Estimates, from a fitted model

# ML-estimated melting point [K]; ML-estimated bulk modulus [GPa]
lithium cerium sulfide (Li8CeS6), 1371, 44.6
Ti-V compound TiV2, 1729, 138
Na3Sb2, 847, 20.1
hafnium tetrabromide (HfBr4), 685, 11.7
Cs3Sn2I11, 708, 10.2
Co3Sb2F16, 853, 22.2
EuSb2O4 [Pbcn, #60], 1149, 38.2
Gd-Sn compound GdSn, 1763, 61